C9H18Br2V6OS in P-1 was studied in ML-r2SCAN + spin-orbit coupling, where its conduction spin splitting equals 0 meV.

RbMgTeBr in P-42m was studied in ML-r2SCAN+rVV10, where its density equals 3.7 g/cm³.

Within ML-r2SCAN+U+rVV10, Fe3OF11 in Pc is found to have an estimated least direct gap slope with log volume of 0.2 eV.

Within ML-r2SCAN, MoNi6Ir in P4/mmm is found to have an interband ε2 (5 eV) of 6.2.

Within ML-r2SCAN+rVV10, Tl2UTe3 in P4/mbm is found to have a volume of 35 Å³/atom.

Al6Cu3Ni8Ag12 in R-3 was studied in ML-r2SCAN, where its highest plasma frequency equals 5.7 eV.

Mn4SF6 in P42/nmc was studied in ML-r2SCAN, where its vibrational free energy (298 K) equals 3 meV/atom.

Within ML-r2SCAN, Zr3Os5B2 in P4/mbm is found to have a states at the Fermi level of 0.41 per eV per atom.

La9Hf2Zn in Imm2 was studied in ML-r2SCAN, where its Poisson ratio equals 0.28.

Within ML-r2SCAN, ordered RuMg0.5Zn0.5 in P4mm is found to have an interband ε2 (3 eV) of 27.

Within ML-r2SCAN, ZnHfTiS4 in Imma is found to have a longitudinal sound speed of 5.2 km/s.

A Si dopant on a B site in Mg6B5N9 in I-4m2 was studied in ML-HSE06 (remark: further charges may be stable), where its transition level below conduction band (0/-1) equals 0.5 eV.

Within ML-r2SCAN, Mg5Pt3 in P4/mmm is found to have a magnetic moment of 0.00 μB/atom.

Within ML-r2SCAN shifted to the HSE06 gap, BiTeAt in P3m1 is found to have a refractive index at 589 nm of 4.8.

TiN (001) on LiYF4 (101) was studied in ML-r2SCAN+rVV10 (remark: this method failed a lab check), where its contact angle equals 127 degrees.

PbFeF4 in I4/mcm was studied in ML-r2SCAN+U, where its electron density of states mass equals 0.7 m_e.